# Approximate values from a learned model for real and hypothetical materials (not calculations)

With an ML model of a learned potential, we obtain for amorphous lanthanum silicon oxynitride (La₀.₆Si₀.₄O₀.₉₉₇N₀.₄₆₉) a ρ of 5.20 g/cc.